Rough figures, taken from calculations and perturbed at random

Task: estimate the approximate HSE06 result for La occupying one Hf site and a single W atom replacing Hf side by side in baddeleyite-type HfO2.
Answer: binding energy for La_Hf(-1) + W_Hf(-1) → La_Hf–W_Hf(-2) 0.21 eV

Q: What does approximate HSE06 give for substitutional Cl on the O site immediately neighbouring a single Y atom replacing Al in α-Al2O3?
A: The energy released by the reaction Cl_O(+1) + Y_Al(0) → Cl_O–Y_Al(+1) is 0.56 eV.

Q: What does approximate HSE06 give for mobile interstitial Ga in the +3 charge state in SiC (3C)?
A: The diffusion barrier (in all three dimensions) is 2.72 eV.